rhombohedral Zn₂Ga₃RhSe₈ [R3̄m] by ML-r2SCAN+U and HSE06 -> static dielectric constant 14.8
NpSnB2Cl3O5 [P-1] by ML-r2SCAN and r2SCAN+rVV10 -> static dielectric constant 11.8
monoclinic HfScAgS₆O₂₂ [P2₁] by ML-r²SCAN -> static dielectric constant 7.3
rhombohedral K₄La₃NpS₈ [R3̄m] by ML-r²SCAN -> static dielectric constant 12.6
tetragonal RbSmH₂₁C₁₁N₉ [P4/n] by ML-r2SCAN and r2SCAN+rVV10 -> static dielectric constant 4.82
monoclinic Bi₂NiPdO₆ [P2₁/c] by ML-PBEsol+U -> static dielectric constant 38.1
triclinic BaY₂Mg₆In₂As₂P₆ [P1̄] by ML-r2SCAN+rVV10 -> static dielectric constant 18.4
NaCeTiO4 [P4/nmm] by ML-r2SCAN+U and HSE06 -> static dielectric constant 27.9
tetragonal Li₂AcPH₂ [I4̄] by ML-r²SCAN -> static dielectric constant 19.6
CaF2 [Fm-3m] by ML-r²SCAN -> static dielectric constant 7.4
hexagonal Na₂BaSiO₄ [P6₃cm] by ML-r²SCAN -> static dielectric constant 9.8
monoclinic TlIn₂PaCl₈ [P2/m] by ML-r2SCAN and r2SCAN+rVV10 -> static dielectric constant 14.9